ML-DFT (r2SCAN) gives MnCrGeO₆ (space group P4₂nm, #102) an average sound velocity of 5.46 km/s. ML-DFT (r2SCAN) predicts that Ag₃PdF₈ (space group R3̄m, #166) has an average sound velocity of 1.90 km/s.